Surrogate-model predictions for possibly hypothetical materials (not simulated directly):

Q: What does ML-r2SCAN meta-GGA give for H-terminated diamond(001) with a HfRh overlayer?
A: The specific interfacial energy is 1.8 J m-2.